Surrogate-model predictions

Task: estimate the ML-r²SCAN+rVV10 result for hexagonal Ru(10-10) on top of fcc Au(110).
Answer: work of interfacial separation 3.27 J m⁻²

Task: estimate the ML-r²SCAN+rVV10 result for hexagonal Zn(0001) on top of hexagonal AlB2(0001).
Answer: work of interfacial separation 1.42 J m⁻²

Q: What does ML-r²SCAN+rVV10 give for P63/mmc Ti3AlC2(0001) on R-3m KSmS2(0001) (remark: this method failed a lab check: work of separation)?
A: The work of interfacial separation is 0.37 J m⁻².

Q: What does ML-r²SCAN+rVV10 give for I4/mcm Nb5Si3(100) on I-43d Bi4Ge3O12(100) (remark: this method failed a lab check: work of separation)?
A: The work of interfacial separation is 2.44 J m⁻².

Q: What does ML-r²SCAN+rVV10 give for ZrSi2-type HfGe2(001) on top of tetragonal NbPd3(101)?
A: The work of interfacial separation is 3.33 J m⁻².

Task: estimate the ML-r²SCAN+rVV10 result for rhombohedral LaCuO3(11-20) on top of α-CdP2(100) (remark: this method failed a lab check: work of separation).
Answer: work of interfacial separation 1.98 J m⁻²

Task: estimate the ML-r²SCAN+rVV10 result for Ag(111) on Sc-ended ScB2(11−21) (aluminium diboride structure) (remark: this method has passed no lab check, and failed one on pairs that react).
Answer: work of separation (WoS) 1.75 J m⁻²

Q: What does ML-r²SCAN+rVV10 give for Pnma PdSi(111) on Cmcm Fe3Al2Si4(001)?
A: The work of interfacial separation is 3.81 J m⁻².

Q: What does ML-r²SCAN+rVV10 give for hexagonal HfB2(11-20) on top of orthorhombic Sr2Sn(100) (remark: this method failed a lab check: work of separation)?
A: The work of interfacial separation is 2.02 J m⁻².

Task: estimate the ML-r²SCAN+rVV10 result for hexagonal Tc(0001) on top of tetragonal HfO2(101) (remark: this method failed a lab check: work of separation).
Answer: work of interfacial separation 1.85 J m⁻²

Q: What does ML-r²SCAN+rVV10 give for Pt(111) in contact with TiC(110) (rock salt structure) (remark: this method has passed no lab check, and failed one on pairs that react)?
A: The work of separation (WoS) is 4.98 J m⁻².

Q: What does ML-r²SCAN+rVV10 give for delafossite PtCoO2(01-12) on top of cubic CoAl(111)?
A: The work of interfacial separation is 2.97 J m⁻².

Q: What does ML-r²SCAN+rVV10 give for Pm-3m LaCd(100) on P-6m2 WN(10-12)?
A: The work of interfacial separation is 3.16 J m⁻².

Task: estimate the ML-r²SCAN+rVV10 result for hexagonal Hf5Ge3(10-11) on top of orthorhombic YGe(010).
Answer: work of interfacial separation 2.6 J m⁻²

Q: What does ML-r²SCAN+rVV10 give for orthorhombic BaSiO3(001) on top of α-B6O(0001)?
A: The work of interfacial separation is 1.42 J m⁻².

Task: estimate the ML-r²SCAN+rVV10 result for Sb(0001) in contact with CeO2(110) (fluorite structure) (remark: this method failed a lab check: a work of adhesion's change between two substrates).
Answer: work of separation (WoS) 0.4 J m⁻²

Task: estimate the ML-r²SCAN+rVV10 result for L12 CuAu3(100) on top of β-ThCl4(001) (remark: this method failed a lab check: work of separation).
Answer: work of interfacial separation 0.54 J m⁻²

Q: What does ML-r²SCAN+rVV10 give for TaN(10-11) [P-6m2] on top of trigonal MgBe2N2(0001) (remark: this method failed a lab check: work of separation)?
A: The work of interfacial separation is 1.93 J m⁻².

Q: What does ML-r²SCAN+rVV10 give for fcc Pd(111) on top of cubic BaNbO3(111)?
A: The work of interfacial separation is 3.85 J m⁻².

Q: What does ML-r²SCAN+rVV10 give for Fm-3m PrH2(110) on Fm-3m PbTe(110) (remark: this method failed a lab check: work of separation)?
A: The work of interfacial separation is 0.97 J m⁻².

Q: What does ML-r²SCAN+rVV10 give for Cmmm Ta5B6(010) on Im-3m Cr(111)?
A: The work of interfacial separation is 4.88 J m⁻².

Task: estimate the ML-r²SCAN+rVV10 result for TaN(11-20) [P-62m] on top of orthorhombic SrSn(010).
Answer: work of interfacial separation 1.44 J m⁻²

Q: What does ML-r²SCAN+rVV10 give for W(110) in contact with YAlO3(001) (orthorhombic perovskite structure) (remark: this method failed a lab check: a work of adhesion's change between two substrates)?
A: The work of separation (WoS) is 1.99 J m⁻².

Q: What does ML-r²SCAN+rVV10 give for hexagonal Mg(10-11) on top of hexagonal Ti2InN(0001)?
A: The work of interfacial separation is 2.73 J m⁻².

Q: What does ML-r²SCAN+rVV10 give for hexagonal MoTe2(0001) on top of cubic InAs(100)?
A: The work of interfacial separation is 0.33 J m⁻².

Q: What does ML-r²SCAN+rVV10 give for P63/mmc NbSe2(0001) on Pm-3m RuAl(100)?
A: The work of interfacial separation is 2.8 J m⁻².

Q: What does ML-r²SCAN+rVV10 give for C15 YRh2(100) on top of cubic ScS(100)?
A: The work of interfacial separation is 2.11 J m⁻².

Q: What does ML-r²SCAN+rVV10 give for bcc Ta(110) on top of tetragonal LuVO4(110) (remark: this method failed a lab check: work of separation)?
A: The work of interfacial separation is 2.12 J m⁻².

Q: What does ML-r²SCAN+rVV10 give for Ca(001) in contact with Nb2C(01−11) (anti-CdI2 structure) (remark: this method has passed no lab check, and failed one on pairs that react)?
A: The work of separation (WoS) is 1.92 J m⁻².

Task: estimate the ML-r²SCAN+rVV10 result for R-3m HgIn(11-20) on Fm-3m CsF(100) (remark: this method failed a lab check: work of separation).
Answer: work of interfacial separation 0.36 J m⁻²

Q: What does ML-r²SCAN+rVV10 give for fcc Au(100) on top of tetragonal Hf3Te2(001)?
A: The work of interfacial separation is 0.87 J m⁻².

Task: estimate the ML-r²SCAN+rVV10 result for Ce(001) on Ti2N(110) (anti-rutile structure) (remark: this method has passed no lab check, and failed one on pairs that react).
Answer: work of separation (WoS) 2.8 J m⁻²